These calculated values have been blurred a little, so none is exact

compound & space group & system & functional & remark & result \\
\hline
4H-SiC & - & titanium substituting for silicon adjacent to a silicon-on-carbon antisite & approximate HSE06 hybrid DFT & - & ε(0/−) − Ev 3.51 eV \\
θ-Al2O3 & C2/m & Si on Al's site next to a vacancy of Al & approximate HSE06 hybrid DFT & the host may rearrange around Si_Al–v_Al(-1) & ε(−/2−) − Ev 2.09 eV \\
polar orthorhombic HfO₂ & No. 29 & interstitial hydrogen atom adjacent to magnesium substituting for hafnium & approximate HSE06 hybrid DFT & the host may rearrange around Mg_Hf–H_i(+2); a lower state of Mg_Hf–H_i(+2) may be missing; the host may rearrange around Mg_Hf–H_i(+1) & ε(2+/+) − Ev 0.29 eV \\